Values estimated by a neural network (not first-principles results)

Within ML-RPBE, the (100) facet of Al2 Cu1 Mn1 (Fm-3m) is found to have an adsorption energy of H by RPBE of -0.19 eV. The (10-2) facet of Cs2 Ga1 Li1 P2 (P2₁/c) was studied in ML-RPBE, where its adsorption energy of C by RPBE equals 4.02 eV. The (001) facet of Fe2 Ir1 Mn2 Mo1 Nd1 Ti2 (I-4m2) was studied in an ML model of the study of adsorption in HSE06+D4 (starting from r²SCAN+rVV10's structures), where its adsorption energy of CO by HSE06+D4 equals -2.49 eV. Within ML-RPBE, the (111) surface of LaSb (F-43m) is found to have an adsorption energy of H by RPBE of 0.33 eV. Within ML-RPBE, the (301) facet of Bi3 Sc5 (Pnma) is found to have an adsorption energy of OH by RPBE of -2.54 eV. Within ML-RPBE, the (10-11) facet of Ba1 O12 Ta8 (R-3) is found to have an adsorption energy of H by RPBE of -0.61 eV. The (010) facet of Ag2 O4 Si1 Zn1 (Pc) was studied in an ML model of the study of adsorption in HSE06+D4 (starting from r²SCAN's structures), where its adsorption energy of CO by HSE06+D4 equals -0.69 eV. Within ML-r2SCAN meta-GGA, the (120) facet of B16 Rh1 W15 (C2) is found to have an adsorption energy of F by r2SCAN of -1.09 eV.